Machine-learning estimates, not calculations

- w-aluminum nitride, Y_Al–Zn_Al center: surrogate HSE06 pairing energy (Y_Al⁰ + Zn_Al⁻¹ → (Y_Al–Zn_Al)⁻¹, > 0 is attractive) 0.05 eV
- cubic yttrium oxide, Ni_Y–Si_Y center: ML-estimated HSE06 pairing energy (E_F at midgap, > 0 is attractive) 0.8 eV
- zinc-blende indium phosphide, N_P–Sb_In center: ML-HSE06 pairing energy (N_P⁰ + Sb_In⁺¹ + e⁻ → (N_P–Sb_In)⁰, > 0 is attractive) 0.47 eV
- alpha-quartz silica, Hf_Si–Crᵢ center: surrogate HSE06 pairing energy (Hf_Si⁰ + Crᵢ⁻¹ → (Hf_Si–Crᵢ)⁻¹, > 0 is attractive) 0.97 eV
- monoclinic zirconia, Ge_Zr–In_Zr center: ML-predicted HSE06 pairing energy (neutral pair from neutral constituents, > 0 is attractive) 0.47 eV
- 4H-silicon carbide, P_C–Sb_C center: surrogate HSE06 pairing energy (P_C⁺¹ + Sb_C⁺¹ → (P_C–Sb_C)⁺², > 0 is attractive) -0.57 eV
- zinc-blende gallium arsenide in F-43m, O_As–O_As center: ML-HSE06 pairing energy (O_As⁺¹ + O_As⁺¹ → (O_As–O_As)⁺², > 0 is attractive) 0.16 eV
- zinc-blende Si₀.₅Ge₀.₅ in F-43m, O_Si–V_Ge center, ordered mixed crystal: ML-estimated HSE06 pairing energy (O_Si⁺¹ + V_Ge⁰ → (O_Si–V_Ge)⁺¹, > 0 is attractive) 2.33 eV